Machine-learning estimates, not calculations

Q: What does ML-estimated r2SCAN+rVV10 give for the P6_3/mmc Ti2GaC(0001)/Fm-3m BaF2(111) interface (remark: this method failed a lab check: work of separation)?
A: The work of separation is 0.97 J/m².

Task: estimate the ML-estimated r2SCAN+rVV10 result for Imm2 Cu2GeTe3(101) on P4/mmm NbIr(101).
Answer: work of separation 2.36 J/m²

Task: estimate the ML-estimated r2SCAN+rVV10 result for the Pm-3m YbPd(110)/Fm-3m K2Se(111) interface (remark: this method failed a lab check: work of separation).
Answer: work of separation 0.7 J/m²

Q: What does ML-estimated r2SCAN+rVV10 give for Fm-3m CaSe(100) on Fddd SrN6(001)?
A: The work of separation is 0.45 J/m².

Q: What does ML-estimated r2SCAN+rVV10 give for the Fd-3m YPt2(111)/Fm-3m CoSi2(110) interface?
A: The work of separation is 3.45 J/m².

Q: What does ML-estimated r2SCAN+rVV10 give for the P4/mbm Mo3B2(100)/Cmc2_1 WP2(021) interface?
A: The work of separation is 4.15 J/m².

Task: estimate the ML-estimated r2SCAN+rVV10 result for the P6_3/mmc Ti2GaN(0001)/Im-3m Li(111) interface.
Answer: work of separation 2.19 J/m²

Q: What does ML-estimated r2SCAN+rVV10 give for the Pnma TiSi(210)/P6/mmm YB2(10-11) interface?
A: The work of separation is 2.22 J/m².

Q: What does ML-estimated r2SCAN+rVV10 give for the Cmcm ZrGe2(001)/R-3m HgIn(01-12) interface?
A: The work of separation is 1.26 J/m².

Task: estimate the ML-estimated r2SCAN+rVV10 result for the Pm-3m HoTl(100)/Pmmn Cu3Al(100) interface.
Answer: work of separation 2.71 J/m²

Q: What does ML-estimated r2SCAN+rVV10 give for the Pm-3m Ti3InN(100)/R-3m KSmS2(10-14) interface (remark: this method failed a lab check: work of separation)?
A: The work of separation is 1.58 J/m².

Task: estimate the ML-estimated r2SCAN+rVV10 result for the Fm-3m SrCl2(111)/Fm-3m RbH(100) interface.
Answer: work of separation 0.21 J/m²